Estimated by a model fitted to DFT

Calculations on hexagonal WN(10-12) with a body-centered tetragonal In(001) overlayer with ML-predicted r2SCAN+rVV10 yield a W_sep of 2.7 J/m^2.

Calculations on tetragonal AgTcO4(112) with a monoclinic LuTaO4(010) overlayer with ML-predicted r2SCAN+rVV10 yield a W_sep of 0.7 J/m^2.

Calculations on tetragonal Nb5Te4(110) with a trigonal Sb2Te(0001) overlayer with ML-predicted r2SCAN+rVV10 yield a W_sep of 0.3 J/m^2.

With ML-predicted r2SCAN+rVV10, we obtain for P6/mmm LaGa2(0001) on Pm-3n Cr3Si(111) a W_sep of 3.8 J/m^2.

Calculations on monoclinic NbTe2(10-1) with a cubic LaNi2(100) overlayer with ML-predicted r2SCAN+rVV10 yield a W_sep of 1.6 J/m^2.

Calculations on tetragonal AlGaAs2(112) [zincblende (110)] with a L21 Co2FeAl(110) overlayer with ML-predicted r2SCAN+rVV10 (remark: this method failed a lab check: work of separation) yield a W_sep of 2.3 J/m^2.

With ML-predicted r2SCAN+rVV10, we obtain for hcp Tl(0001) with a hexagonal Mg(10-10) overlayer a W_sep of 1.1 J/m^2.

Calculations on Pm-3m BaNbO3(100) on Pm-3m HfRu(110) with ML-predicted r2SCAN+rVV10 yield a W_sep of 2.3 J/m^2.

Calculations on monoclinic Y2Si2O7(110) with an orthorhombic HfSi2(010) overlayer with ML-predicted r2SCAN+rVV10 (remark: this method failed a lab check: work of separation) yield a W_sep of 1.3 J/m^2.

Calculations on tetragonal TiGa3(101) with a bcc Li(111) overlayer with ML-predicted r2SCAN+rVV10 yield a W_sep of 2.1 J/m^2.

Calculations on orthorhombic TlF3(010) with a cubic CoO(100) overlayer with ML-predicted r2SCAN+rVV10 yield a W_sep of 1.5 J/m^2.

With ML-predicted r2SCAN+rVV10, we obtain for Pm-3n V3Sb(110) on P21/m TiS3(001) (remark: this method failed a lab check: work of separation) a W_sep of 4.9 J/m^2.

With ML-predicted r2SCAN+rVV10, we obtain for hexagonal WC(11-20) with an α-Ti2Se(100) overlayer a W_sep of 4.1 J/m^2.

Calculations on hexagonal MnTe(10-12) with an orthorhombic ZrSi(111) overlayer with ML-predicted r2SCAN+rVV10 (remark: this method failed a lab check: work of separation) yield a W_sep of 1.3 J/m^2.

Calculations on P4132 Mo3Al2C(100) on Pm-3m HoRh(100) with ML-predicted r2SCAN+rVV10 yield a W_sep of 4.7 J/m^2.

Calculations on Pm-3m SrZrO3(100) on Fm-3m LaP(100) with ML-predicted r2SCAN+rVV10 yield a W_sep of 1.7 J/m^2.

With ML-predicted r2SCAN+rVV10, we obtain for hexagonal ZrB2(0001) with an orthorhombic NiGe(001) overlayer a W_sep of 3.8 J/m^2.

With ML-predicted r2SCAN+rVV10, we obtain for rhombohedral AlF3(10-14) with a trirutile MgSb2O6(001) overlayer a W_sep of 1.5 J/m^2.

With ML-predicted r2SCAN+rVV10, we obtain for Pnma SnS(100) on I4/mmm Pr2O2Te(101) a W_sep of 0.6 J/m^2.

With ML-predicted r2SCAN+rVV10, we obtain for tetragonal AlInAs2(112) [zincblende (110)] with a tetragonal Pr2O2Te(103) overlayer a W_sep of 0.8 J/m^2.

Calculations on a film of In(101) on anti-rutile-type Ti2N(111) with ML-predicted r2SCAN+rVV10 (remark: this method has passed no lab check, and failed one on pairs that react) yield a W_sep of 1.9 J/m^2.

Calculations on Au(111) on Al2SiO5(001) (andalusite structure) with ML-predicted r2SCAN+rVV10 (remark: this method failed a lab check: a work of adhesion's change between two substrates) yield a W_sep of 0.7 J/m^2.

Calculations on monoclinic Ga4GeO8(20-1) with a CsCl-type TbZn(110) overlayer with ML-predicted r2SCAN+rVV10 (remark: this method failed a lab check: work of separation) yield a W_sep of 1.5 J/m^2.

With ML-predicted r2SCAN+rVV10, we obtain for a film of La(001) on wolframite-type ZnWO4(010) (remark: this method failed a lab check: a work of adhesion's change between two substrates) a W_sep of 1.9 J/m^2.

With ML-predicted r2SCAN+rVV10, we obtain for orthorhombic BaPbO3(001) with a cubic CdS(100) overlayer a W_sep of 1.2 J/m^2.

Calculations on Os(0001) on ReB2(10−10) (rhenium diboride structure) with ML-predicted r2SCAN+rVV10 (remark: this method has passed no lab check, and failed one on pairs that react) yield a W_sep of 5.2 J/m^2.

Calculations on tetragonal AlInAs2(001) [zincblende (100)] with a spinel Co3O4(100) overlayer with ML-predicted r2SCAN+rVV10 yield a W_sep of 2.1 J/m^2.

Calculations on Pm-3m Ti3InN(110) on Fm-3m TbAs(100) with ML-predicted r2SCAN+rVV10 yield a W_sep of 2.5 J/m^2.

With ML-predicted r2SCAN+rVV10, we obtain for hexagonal MoC(10-10) with a cubic HoTl(110) overlayer a W_sep of 3.2 J/m^2.

With ML-predicted r2SCAN+rVV10, we obtain for cubic ZnS(110) with an orthorhombic HfGeTe4(010) overlayer a W_sep of 0.3 J/m^2.

With ML-predicted r2SCAN+rVV10, we obtain for fcc Cu(110) with an orthorhombic BaAg2(011) overlayer a W_sep of 1.9 J/m^2.

With ML-predicted r2SCAN+rVV10, we obtain for orthorhombic V2C(010) with a monoclinic TaAs2(20-1) overlayer a W_sep of 3.2 J/m^2.